# Output of a DFT surrogate for possibly hypothetical materials (not calculations)

Q: What does ML-r²SCAN give for Si27.7Ca6.5B4.2O48N13.5 glass (remark: a learned potential made the glass)?
A: The zero-frequency dielectric constant is 6.37.

Q: What does ML-r²SCAN give for Al25.2Bi14.8O60 glass (remark: a learned potential made the glass)?
A: The zero-frequency dielectric constant is 14.7.

Q: What does ML-r²SCAN give for amorphous Cu61Hf34Si5 oxide (remark: a learned potential made the glass)?
A: The zero-frequency dielectric constant is 15.5.

Task: estimate the ML-r²SCAN result for Si20Hf13.3O66.7 glass (remark: a learned potential made the glass).
Answer: zero-frequency dielectric constant 7.6

Q: What does ML-r²SCAN give for Zr12.3Ta11Ti4.1Hf4.1O68.5 glass (remark: a learned potential made the glass)?
A: The zero-frequency dielectric constant is 21.4.

Task: estimate the ML-r²SCAN result for amorphous Ge55Ti23P13Co9 oxide (remark: a learned potential made the glass).
Answer: zero-frequency dielectric constant 8.1

Q: What does ML-r²SCAN give for Si22.5Zn11.2Ca5O61.2 glass (remark: a learned potential made the glass)?
A: The zero-frequency dielectric constant is 7.02.

Q: What does ML-r²SCAN give for aluminum-germanium-selenium glass (13 at.% Al, 26 at.% Ge and 61 at.% Se) (remark: a learned potential made the glass)?
A: The zero-frequency dielectric constant is 11.0.